Estimates, from a fitted model

ML-estimated enthalpy of formation from the elements [eV per atom]:
PO: -1.60
CaZn4: -0.24
PZn: -0.30
Bi2MnO4: -1.50
HNSr2: -0.74
F2ILiO2: -1.52
Ga2K16MgS16Si2: -1.41
ClGaO: -1.89